Surrogate-model predictions

diamond-cubic Ge (Fd-3m), vanadium interstitial defect neighboring a substitutional In atom by ML-HSE06 -> binding energy (positive if they attract) (Fermi level at the valence band's top) 0.81 eV
cubic Sc2O3 (Ia-3), Ni on Sc's site next to Ta on Sc's site by estimated HSE06 -> binding energy (positive if they attract) (Ni_Sc(-2) + Ta_Sc(0) → Ni_Sc–Ta_Sc(-2)) 0.74 eV
zircon (ZrSiO$_{4}$), Si-site P neighboring Zr-site K by ML-predicted HSE06 -> binding energy (positive if they attract) (K_Zr(-3) + P_Si(+1) → K_Zr–P_Si(-2)) 1.28 eV
A-La$_{2}$O$_{3}$, N interstitial defect neighboring La-site Zr by estimated HSE06 -> binding energy (positive if they attract) (Zr_La(+1) + N_i(+2) → Zr_La–N_i(+3)) 0.39 eV
periclase (MgO), Mg-site Sc neighboring Mg-site Ni by estimated HSE06 -> binding energy (positive if they attract) (Ni_Mg(+1) + Sc_Mg(+1) → Ni_Mg–Sc_Mg(+2)) -0.44 eV
α-quartz SiO$_{2}$, N interstitial defect neighboring a Fe interstitial defect by estimated HSE06 -> binding energy (positive if they attract) (Fe_i(+1) + N_i(0) → Fe_i–N_i(+1)) 2.1 eV
alpha-SnO (P4/nmm), Sn-site Na neighboring Sn-site Be by surrogate HSE06 -> binding energy (positive if they attract) (Be_Sn(0) + Na_Sn(-1) → Be_Sn–Na_Sn(-1)) 0.36 eV
β-Si$_{3}$N$_{4}$, Be interstitial defect neighboring Si-site Re by ML-HSE06 -> binding energy (positive if they attract) (Re_Si(-1) + Be_i(0) → Re_Si–Be_i(-1)) 1.95 eV
4H-SiC (P6$_{3}$mc), Cu interstitial defect neighboring C-site Sn by surrogate HSE06 -> binding energy (positive if they attract) (Sn_C(0) + Cu_i(-1) → Sn_C–Cu_i(-1)) 0.37 eV
monoclinic Ga1 In1 O4 Zn1 (P2/m), In-site Nb neighboring In-site Hf, ordered alloy phase by ML-predicted HSE06 -> binding energy (positive if they attract) (Hf_In(+1) + Nb_In(+2) → Hf_In–Nb_In(+3)) -0.32 eV
m-HfO$_{2}$, Mn interstitial defect neighboring Hf-site Ba by surrogate HSE06 -> binding energy (positive if they attract) (Fermi level at the host's own trapped hole's level) -0.55 eV
zinc-blende GaAs (F-43m), Sr on Ga's site next to Sr on Ga's site by ML-HSE06 -> binding energy (positive if they attract) (Fermi level at the valence band's top) 0.38 eV